Surrogate-model predictions

Within ML-estimated r2SCAN+rVV10, a Nb$_{5}$B$_{6}$(010)/CoSn$_{2}$(101) junction is found to have a work of separation of 3.3 J m-2. Within ML-estimated r2SCAN+rVV10, a Pt$_{2}$B(0001)/Hf$_{5}$Al$_{3}$N(0001) junction is found to have a work of separation of 5 J m-2. a Cu(100)/KAlF$_{4}$(001) junction was studied in ML-estimated r2SCAN+rVV10 (remark: this method failed a lab check: work of separation), where its work of separation equals 0.2 J m-2. Cu$_{3}$Au(111)/Ni$_{2}$Si(100) was studied in ML-estimated r2SCAN+rVV10 (remark: this method has passed no lab check, and failed one on pairs that react), where its work of separation equals 3 J m-2. a Sc$_{2}$O$_{2}$S(0001)/4H SiC(0001)B junction was studied in ML-estimated r2SCAN+rVV10, where its work of separation equals 1.5 J m-2. Within ML-estimated r2SCAN+rVV10, a V$_{6}$Si$_{5}$(010)/NbAs(001) junction is found to have a work of separation of 4.5 J m-2. a Fe(110)/BaSnO$_{3}$(100) junction was studied in ML-estimated r2SCAN+rVV10 (remark: this method failed a lab check: work of separation), where its work of separation equals 1.9 J m-2. a Ni$_{3}$Ge(110)/ScAl$_{3}$(110) junction was studied in ML-estimated r2SCAN+rVV10, where its work of separation equals 4.3 J m-2. a RbI(100)/ZnGa$_{2}$Te$_{4}$(100) junction was studied in ML-estimated r2SCAN+rVV10, where its work of separation equals 0.1 J m-2. Within ML-estimated r2SCAN+rVV10, a ZrTe$_{3}$(10$\bar{1}$)/WP$_{2}$(111) junction is found to have a work of separation of 1.1 J m-2. Within ML-estimated r2SCAN+rVV10, a NbRh$_{3}$(111)/NbP(001) junction is found to have a work of separation of 4.8 J m-2. Within ML-estimated r2SCAN+rVV10, an YPt$_{2}$(111)/ZrMo$_{2}$(111) junction is found to have a work of separation of 5 J m-2.